Machine-learning estimates, not calculations

estimated hybrid DFT (HSE06) predicts that Br on As's site next to Si on Ga's site in zinc-blende GaAs has a binding energy of the complex (positive = bound) for (Br_As-Si_Ga) (q = +3) from Br_As (q = +2) + Si_Ga (q = +1) of -0.85 eV. estimated hybrid DFT (HSE06) predicts that Mo on B's site next to interstitial O in h-BN in P63/mmc has a binding energy of the complex (positive = bound) for neutral pair from neutral constituents of 3.4 eV. ML-hybrid DFT (HSE06) gives N on C's site next to Zn on Si's site in 4H-SiC in P63mc (remark: shallow levels aren't counted) a (0/-1) thermodynamic transition level below the conduction band edge of 2.61 eV. ML-hybrid DFT (HSE06) gives the lanthanum–fluorine complex (La_Hf–F_i) in monoclinic HfO2 (remark: shallow levels aren't counted) a (+1/0) thermodynamic transition level below the conduction band edge of 5.28 eV. surrogate hybrid DFT (HSE06) gives the chlorine–vacancy pair (Cl_C–Va_C) in diamond (C) (remark: shallow levels aren't counted) a (-1/-2) thermodynamic transition level above the valence band edge of 5.24 eV. ML-DFT (r2SCAN) predicts that Pd_i diffusion in ZnTe (charge state 0) has a migration barrier of 0.42 eV. ML-estimated hybrid DFT (HSE06) predicts that Li on Si's site next to Lu on Si's site in alpha-quartz SiO2 in P3221 (remark: shallow levels aren't counted) has a (0/-1) thermodynamic transition level above the valence band edge of 2.47 eV. ML-hybrid DFT (HSE06) gives the niobium–beryllium complex (Nb_Mo–Be_i) in 2H-MoS2 in P63/mmc, no. 194 (remark: shallow levels aren't counted) a (+1/0) thermodynamic transition level above the valence band edge of 1.37 eV. ML-predicted hybrid DFT (HSE06) gives the niobium–cobalt complex (Nb_Zr–Co_i) in m-ZrO2 a binding energy of the complex (positive = bound) for (Nb_Zr-Co_i) (q = +4) from Nb_Zr (q = +1) + Co_i (q = +3) of -0.33 eV. ML-predicted hybrid DFT (HSE06) predicts that Ga on Ge's site next to K on Ge's site in rutile GeO2 in P42/mnm has a binding energy of the complex (positive = bound) for neutral pair from neutral constituents of 1.39 eV. surrogate hybrid DFT (HSE06) gives Si_i diffusion in ZnO (charge state +2) a migration barrier of 1.07 eV. estimated hybrid DFT (HSE06) predicts that the beryllium–zinc complex (Be_In–Zn_In) in bixbyite In2O3 in Ia-3, no. 206 has a binding energy of the complex (positive = bound) for neutral pair from neutral constituents of 1.09 eV. ML-estimated hybrid DFT (HSE06) predicts that the boron–boron complex (B_In–B_In) in InP has a binding energy of the complex (positive = bound) for n-type limit, EF = Ec of -0.24 eV. ML-hybrid DFT (HSE06) gives the strontium–yttrium complex (Sr_Mg–Y_Mg) in MgO a binding energy of the complex (positive = bound) for (Sr_Mg-Y_Mg) (q = 0) from Sr_Mg (q = 0) + Y_Mg (q = 0) of 0.11 eV. ML-predicted hybrid DFT (HSE06) predicts that the iron–gallium complex (Fe_Al–Ga_Al) in α-Al2O3 in R-3c, no. 167 has a binding energy of the complex (positive = bound) for (Fe_Al-Ga_Al) (q = -2) from Fe_Al (q = -2) + Ga_Al (q = 0) of 0.1 eV. ML-estimated hybrid DFT (HSE06) gives the germanium–yttrium complex (Ge_Hf–Y_Zr) in HfZrO4 in Pc, no. 7 (alloy in an ordered configuration) a binding energy of the complex (positive = bound) for (Ge_Hf-Y_Zr) (q = -1) from Ge_Hf (q = 0) + Y_Zr (q = -1) of 0.23 eV. ML-predicted hybrid DFT (HSE06) predicts that La on Ga's site next to interstitial N in wurtzite GaN in P63mc has a binding energy of the complex (positive = bound) for (La_Ga-N_i) (q = +2) from La_Ga (q = 0) + N_i (q = +2) of 0.22 eV. estimated hybrid DFT (HSE06) gives the tin–vacancy complex (Sn_Y–Va_Y) in C-type Y2O3 a binding energy of the complex (positive = bound) for (Sn_Y-Va_Y) (q = -2) from Sn_Y (q = +1) + Va_Y (q = -3) of 1.07 eV. ML-hybrid DFT (HSE06) predicts that Sb migration by the interstitial mechanism in Cu2O in Pn-3m (cuprite, charge +5) has a migration barrier of 1.47 eV. surrogate hybrid DFT (HSE06) predicts that the indium–tungsten complex (In_Ga–W_Ga) in GaP (remark: shallow levels aren't counted) has a (+1/0) thermodynamic transition level above the valence band edge of 1.45 eV. ML-hybrid DFT (HSE06) predicts that the carbon–lanthanum complex (C_N–La_Al) in AlN (remark: shallow levels aren't counted) has a (+1/0) thermodynamic transition level above the valence band edge of 0.96 eV. surrogate hybrid DFT (HSE06) predicts that the phosphorus–hydrogen complex (P_In–H_i) in CuAu-I ordered InGaAs2 (alloy in an ordered configuration) has a binding energy of the complex (positive = bound) for (P_In-H_i) (q = +1) from P_In (q = 0) + H_i (q = +1) of 1.17 eV. ML-predicted hybrid DFT (HSE06) gives Nb on In's site next to interstitial F in InGaZnO4 in P2/m (an ordered alloy) (remark: shallow levels aren't counted) a (+2/+1) thermodynamic transition level below the conduction band edge of 2.7 eV.